Predictions of a model fitted to DFT for possibly hypothetical materials.

We ran ML-r²SCAN+rVV10 with HSE06 band edges on a substitutional Mg impurity at the La site in BaLaAuSeS₂ in Cmcm, #63 (remark: further charges may be stable) and found that its transition level ε(0/-1) measured from the VBM is 0.22 eV.